Estimates for ideal, clean interfaces

## Fm-3m Fe3Si(100) on Cmcm BaCu4S3(010)
surrogate r2SCAN+rVV10 results
remark: this method failed a lab check: work of separation
work of separation (WoS): 1.7 J/m^2

## ScPt (110) (Pm$\bar{3}$m) grown on ThN (110) (Fm$\bar{3}$m)
surrogate r2SCAN+rVV10 results
work of separation (WoS): 2.3 J/m^2

## SmRh (110) (Pm$\bar{3}$m) grown on CaCd$_{2}$Sb$_{2}$ (10$\bar{1}$1) (P$\bar{3}$m1)
surrogate r2SCAN+rVV10 results
remark: this method failed a lab check: work of separation
work of separation (WoS): 1.4 J/m^2

## HfB$_{2}$ (11$\bar{2}$0) (P6/mmm) grown on Pt$_{3}$Te$_{4}$ (0001) (R$\bar{3}$m)
surrogate r2SCAN+rVV10 results
work of separation (WoS): 1.6 J/m^2

## P-62m TaN(10-11) on I4/m Ti5Te4(110)
surrogate r2SCAN+rVV10 results
work of separation (WoS): 1.4 J/m^2

## Ni$_{2}$B (211) (I4/mcm) grown on Ni (111) (Fm$\bar{3}$m)
surrogate r2SCAN+rVV10 results
work of separation (WoS): 4.5 J/m^2

## Ag (111) (Fm$\bar{3}$m) grown on CaPtO$_{3}$ (110) (Cmcm)
surrogate r2SCAN+rVV10 results
remark: this method failed a lab check: work of separation
work of separation (WoS): 1.9 J/m^2

## CuAu (101) on FeB-type TiSi (001)
surrogate r2SCAN+rVV10 results
remark: this method has passed no lab check, and failed one on pairs that react
interfacial cleavage energy: 2.8 J/m^2

## LuMg (110) (Pm$\bar{3}$m) grown on NbN (10$\bar{1}$0) (P$\bar{6}$m2)
surrogate r2SCAN+rVV10 results
work of separation (WoS): 3.5 J/m^2

## Im-3m Fe(110) on Pm-3m ZrRu(111)
surrogate r2SCAN+rVV10 results
work of separation (WoS): 4.1 J/m^2

## CuAu (110) (P4/mmm) grown on CdBr$_{2}$ (0001) (P6$_{3}$mc)
surrogate r2SCAN+rVV10 results
remark: this method failed a lab check: work of separation
work of separation (WoS): 0.4 J/m^2

## NbGa$_{3}$ (101) (I4/mmm) grown on TbHg (100) (Pm$\bar{3}$m)
surrogate r2SCAN+rVV10 results
work of separation (WoS): 3.1 J/m^2

## Ni$_{3}$Sn$_{4}$ (20$\bar{1}$) (C2/m) grown on ZrGeTe$_{4}$ (010) (Cmc2$_{1}$)
surrogate r2SCAN+rVV10 results
remark: this method failed a lab check: work of separation
work of separation (WoS): 0.6 J/m^2

## Nb$_{5}$N$_{6}$ (0001) (P6$_{3}$/mcm) grown on TaN (10$\bar{1}$0) (P$\bar{6}$2m)
surrogate r2SCAN+rVV10 results
work of separation (WoS): 3.2 J/m^2

## ZnF$_{2}$ (110) (P4$_{2}$/mnm) grown on SnO$_{2}$ (101) (P4$_{2}$/mnm)
surrogate r2SCAN+rVV10 results
work of separation (WoS): 1.8 J/m^2

## Ce(001) on B-ended TaB2(0001) (aluminium diboride structure)
surrogate r2SCAN+rVV10 results
remark: this method has passed no lab check, and failed one on pairs that react
interfacial cleavage energy: 4.3 J/m^2

## HgIn (11$\bar{2}$0) (R$\bar{3}$m) grown on Ta$_{2}$Ni (110) (I4/mcm)
surrogate r2SCAN+rVV10 results
work of separation (WoS): 2.9 J/m^2

## Pm-3m LuMg(110) on Pnma CoB(001)
surrogate r2SCAN+rVV10 results
work of separation (WoS): 4.1 J/m^2

## P6/mmm NdGa2(10-11) on Pnma SrCO3(001)
surrogate r2SCAN+rVV10 results
remark: this method failed a lab check: work of separation
work of separation (WoS): 0.8 J/m^2

## Na (111) (Im$\bar{3}$m) grown on CaI$_{2}$ (0001) (P$\bar{3}$m1)
surrogate r2SCAN+rVV10 results
remark: this method failed a lab check: work of separation
work of separation (WoS): 0.1 J/m^2

## InN (10$\bar{1}$0) (P6$_{3}$mc) grown on FeAs$_{2}$ (001) (Pnnm)
surrogate r2SCAN+rVV10 results
work of separation (WoS): 1.9 J/m^2

## NdScO$_{3}$ (100) (Pnma) grown on LiBr (100) (Fm$\bar{3}$m)
surrogate r2SCAN+rVV10 results
work of separation (WoS): 0.7 J/m^2

## Mo$_{2}$N (101) (I4$_{1}$/amd) grown on GaSb (100) (F$\bar{4}$3m)
surrogate r2SCAN+rVV10 results
remark: this method failed a lab check: work of separation
work of separation (WoS): 3.3 J/m^2

## R-3m KHoS2(0001) on P63/mmc InSe(0001)
surrogate r2SCAN+rVV10 results
work of separation (WoS): 0.2 J/m^2